Estimates for ideal, clean interfaces

Ti$_3$AlC$_2$(0001) on Lu(0001) / surrogate r²SCAN+rVV10 / separation work: 3.2 J/m²
Au(111) on TiIr$_3$(111) / surrogate r²SCAN+rVV10 / separation work: 3.4 J/m²
Zr$_5$Al$_3$C(10$\bar{1}$0) on Ca$_3$WO$_6$(010) / surrogate r²SCAN+rVV10 (remark: this method failed a lab check: work of separation) / separation work: 2.2 J/m²
MoGe$_2$(001) on hexagonal CdS(10$\bar{1}$0) / surrogate r²SCAN+rVV10 (remark: this method failed a lab check: work of separation) / separation work: 1.2 J/m²
Gd$_2$BiO$_2$(001) on ZrTe$_3$(001) / surrogate r²SCAN+rVV10 / separation work: 2.1 J/m²
NbGa$_3$(001) on BaHCl(001) / surrogate r²SCAN+rVV10 (remark: this method failed a lab check: work of separation) / separation work: 0.5 J/m²
ZrGe(010) on Ir$_3$Si(001) / surrogate r²SCAN+rVV10 / separation work: 4.4 J/m²
Cd(10$\bar{1}$0) on LaAsTe(001) / surrogate r²SCAN+rVV10 (remark: this method failed a lab check: work of separation) / separation work: 0.8 J/m²
LaCuO$_3$(10$\bar{1}$4) on ZrB$_{12}$(110) / surrogate r²SCAN+rVV10 / separation work: 4.5 J/m²
P63/mmc Co(0001) on C2/c GdNbO4(110) / surrogate r²SCAN+rVV10 (remark: this method failed a lab check: work of separation) / separation work: 1 J/m²
Mg$_2$Ge(111) on SrZnF$_4$(001) / surrogate r²SCAN+rVV10 / separation work: 1.1 J/m²
VIr$_3$(110) on TiO$_2$(101) [I4$_1$/amd] / surrogate r²SCAN+rVV10 (remark: this method failed a lab check: work of separation) / separation work: 2.2 J/m²
Sr$_2$Ru$_3$O$_{10}$(10$\bar{1}$) on Cu(100) / surrogate r²SCAN+rVV10 / separation work: 2 J/m²
CaTi$_2$O$_4$(001) on CuRhO$_2$(11$\bar{2}$0) / surrogate r²SCAN+rVV10 (remark: this method failed a lab check: work of separation) / separation work: 2.7 J/m²
Ga(010)/TiSi(110) (FeB structure) / surrogate r²SCAN+rVV10 (remark: this method has passed no lab check, and failed one on pairs that react) / ideal work of separation (W$_{sep}$): 2.1 J/m²
Ni$_3$B(001) on SrY$_2$O$_4$(001) / surrogate r²SCAN+rVV10 (remark: this method failed a lab check: work of separation) / separation work: 1.9 J/m²